Al2B2CCo2N in No. 99 | ML-r2SCAN | ħω_p (max): 3.7 eV